# ML estimates for materials that may not exist

According to ML-r²SCAN, Fe₂ZrZnGe₂C (space group C2/m, No. 12) has a max. plasma freq. of 2.12 eV.
According to ML-r²SCAN, MgPt2Au8 (space group C2/m) has a max. plasma freq. of 6.26 eV.
According to ML-r²SCAN, titanium trialuminide (space group I4/mmm, No. 139) has a max. plasma freq. of 4.29 eV.
According to ML-r²SCAN, Hf₃Ge₄Al (space group P4/mmm, No. 123) has a max. plasma freq. of 4.32 eV.
At the ML-r²SCAN level, Ni₆CuNb (space group I4/mcm, No. 140) shows a max. plasma freq. of 3.29 eV.
At the ML-r²SCAN level, Co₂Ga₅Sc₃Zr₁₀N₅ (space group Amm2, No. 38) shows a max. plasma freq. of 2.09 eV.
At the ML-r²SCAN level, Cu₄Pd₃Mn (space group Pmm2, No. 25) shows a max. plasma freq. of 5.50 eV.
According to ML-r²SCAN, CdZnSr (space group Pnma, No. 62) has a max. plasma freq. of 4.04 eV.
At the ML-r²SCAN level, Pd₉MgLa₂ (space group P4/mmm, No. 123) shows a max. plasma freq. of 3.86 eV.
At the ML-r²SCAN level, Cd₂Hf₄AsSe (space group P6̄m2, No. 187) shows a max. plasma freq. of 3.64 eV.
At the ML-r²SCAN level, Ta4MnRh5 (space group P4/mmm) shows a max. plasma freq. of 5.86 eV.
According to ML-r²SCAN, Pt₂Pd₆Co (space group C2/m, No. 12) has a max. plasma freq. of 5.28 eV.
At the ML-r2SCAN+rVV10 level, Y₃Ba₅S₈ (space group R3̄m, No. 166) shows a max. plasma freq. of 3.84 eV.
According to ML-r²SCAN, GaCoScTa (space group I4̄m2, No. 119) has a max. plasma freq. of 2.39 eV.
At the ML-r²SCAN level, Zr₆TiFe₃Ge₂Rh (space group P4mm, No. 99) shows a max. plasma freq. of 3.20 eV.
At the ML-r²SCAN level, Pd₉Mo₄VTi₃ (space group P2/m, No. 10) shows a max. plasma freq. of 3.91 eV.
At the ML-r²SCAN level, PtTa₂Zr₃ (space group P4/mmm, No. 123) shows a max. plasma freq. of 5.39 eV.
According to ML-r2SCAN+U, TiLa₂BaO₅ (space group Immm, No. 71) has a max. plasma freq. of 0.67 eV.
According to ML-r2SCAN+rVV10, IrIn₂GeTe₄ (space group Pmn2₁, No. 31) has a max. plasma freq. of 2.91 eV.
At the ML-r2SCAN+rVV10 level, Bi₂La₁₂Sb₃Te₆P (space group P4̄m2, No. 115) shows a max. plasma freq. of 3.06 eV.
According to ML-r²SCAN, SiPt2Ge (space group Pmmn) has a max. plasma freq. of 6.49 eV.
At the ML-r²SCAN level, CuCoAl₂Ge₂ (space group C2, No. 5) shows a max. plasma freq. of 3.59 eV.
According to ML-r²SCAN, Co₂In₃Ti₁₄La₃N₇ (space group Pmn2₁, No. 31) has a max. plasma freq. of 2.33 eV.
According to ML-r²SCAN, SrIrGa4Bi2 (space group P4/mmm) has a max. plasma freq. of 4.32 eV.